Output of a DFT surrogate for possibly hypothetical materials (not calculations)

ML-hybrid DFT (HSE06) gives amorphous 31.9La2O3–55.1SiO2–13Al2O3 (mol%) (remark: a learned potential made the glass) an estimated bandgap with tail states of 5.6 eV.
ML-r2SCAN+rVV10 predicts that amorphous 81.7MgO–18.3B2O3 (mol%) (remark: a learned potential made the glass) has an elastic modulus of 106 GPa.
ML-DFT (r2SCAN) predicts that a (110)-oriented AlAu6Mn surface (I4/mmm, #139) has a work function Φ of 4.8 eV.
ML-hybrid DFT (HSE06) gives YFe6AsPdO15 (P312) a high-frequency dielectric constant ε_∞ of 5.4.
ML-DFT (r2SCAN) predicts that a (110)-oriented Lu3SiO5N surface (Cmc2_1, #36) has an ionization energy of 4.9 eV.
ML-DFT (r2SCAN) gives Ga4Ir4LaY (P4/mmm, #123) an estimated bandgap energy of 0.0 eV.
ML-hybrid DFT (HSE06) gives ZnLa4Li3SbO4Te3 (Cm, #8) an estimated bandgap energy of 2.0 eV.
ML-DFT (r2SCAN) predicts that amorphous 61HfO2–23TiO2–16SrO (mol%) (remark: a learned potential made the glass) has an ε(0) of 19.
ML-r2SCAN+rVV10 with HSE06 band edges predicts that CuZn(110) on AlF3(01−12) (rhombohedral trifluoride structure) has an n-type Schottky barrier of 1.9 eV.
ML-r2SCAN+rVV10 predicts that a-Lu34Sb27Se39 (remark: a learned potential made the glass) has an elastic modulus of 47 GPa.
ML-DFT (r2SCAN) gives BeCO3 (Pnma) a m_e* of 1.4 m0.
ML-DFT (r2SCAN) gives TiRh5Si (P4/mmm) a shear elastic modulus of 114 GPa.
ML-DFT (r2SCAN) predicts that Mo64Ti14Y22 metallic glass (remark: a learned potential made the glass) has a volumetric mass density of 7.5 g cm⁻³.
ML-r2SCAN+rVV10 predicts that LaSrInSe3 (P21/m) has a m_e* of 0.6 m0.
ML-r2SCAN+rVV10 gives AuAgI4 (C2/c, #15) a B_0 of 16 GPa.
ML-r2SCAN+rVV10 gives Au(001) on LaScO3(001) (orthorhombic perovskite structure) (remark: this method failed a lab check) a work of separation of 1.0 J m⁻².
ML-r2SCAN with HSE06 band edges gives ZrIr3 on diamond(111) (remark: this method failed a lab check) an n-type Schottky barrier of 4.2 eV.
ML-DFT (r2SCAN) predicts that SrB3N9 (C2/m, #12) has a low-frequency dielectric constant of 6.4.
ML-DFT (r2SCAN) gives TiCr4Zn3 (P4/mmm) a B_0 of 102 GPa.
ML-hybrid DFT (HSE06) predicts that C26H34N4Te6S2 (P-1) has an estimated bandgap energy of 1.5 eV.
ML-DFT (r2SCAN) predicts that a (100)-oriented Ba2Sn3Sb3Ir2 surface (I4_132, #214) has a specific surface energy of 0.7 J m⁻².
ML-r2SCAN+U gives TaMnCaO5 (C2/c, #15) a formation energy per atom of -2.9 eV atom⁻¹.
ML-r2SCAN+rVV10 gives MoMnCs2S4 (C2/c, #15) (remark: without LO-TO splitting) a highest-frequency Γ mode without LO–TO splitting of 427 cm^-1.
ML-r2SCAN+rVV10 gives C34H28Cl4Cu2Ti2O8 (P-1) a hole eff. mass of 16 m0.